orthorhombic UHgTiS<sub>4</sub> (#74); ML-r²SCAN; elastic constant (C12): 38 GPa